Machine-learning estimates for known or invented materials (not first-principles results).

When a-As-Si-Pb (31 at.% Si and 6 at.% Pb, balance As) is calculated with ML-r2SCAN (remark: a learned potential made the glass), the dielectric constant κ (static) is 15.3.
We ran ML-r2SCAN+rVV10 on amorphous Ge16As4Si80 (remark: a learned potential made the glass) and found that its elastic modulus (E) is 95 GPa.